{"compound": "TlCa₂NbO₆", "space_group": "P2₁/c", "method": "ML-DFT (r2SCAN)", "B0 [GPa]": 144}
{"compound": "ScSi₆Al₅", "space_group": "Cmmm", "method": "ML-DFT (r2SCAN)", "B0 [GPa]": 92}
{"compound": "Ac₂MgIn", "space_group": "Fm3̄m", "method": "ML-DFT (r2SCAN)", "B0 [GPa]": 37}
{"compound": "Ca2Ir2AlSn3", "space_group": "Cm", "method": "ML-DFT (r2SCAN)", "B0 [GPa]": 81}
{"compound": "TiTa4Nb4", "space_group": "I4/mmm", "method": "ML-r2SCAN+rVV10", "B0 [GPa]": 180}
{"compound": "MgMnV2O8", "space_group": "P-1", "method": "ML-r2SCAN+U", "B0 [GPa]": 94}
{"compound": "LiMnTe₂", "space_group": "Fd3̄m", "method": "ML-DFT (r2SCAN)", "B0 [GPa]": 40}
{"compound": "Ca₄Bi₂Pd₃O₁₂", "space_group": "P3m1", "method": "ML-DFT (r2SCAN)", "B0 [GPa]": 115}
{"compound": "V₃ZnC", "space_group": "P4mm", "method": "ML-DFT (PBEsol)", "B0 [GPa]": 198}
{"compound": "Hf₄CoGa", "space_group": "P4/nbm", "method": "ML-DFT (r2SCAN)", "B0 [GPa]": 128}
{"compound": "Mg₂Ge", "space_group": "Fm3̄m", "method": "ML-r2SCAN+rVV10", "B0 [GPa]": 56}
{"compound": "Rb₃Na₂ZnF₉", "space_group": "P3̄m1", "method": "ML-DFT (r2SCAN)", "B0 [GPa]": 44}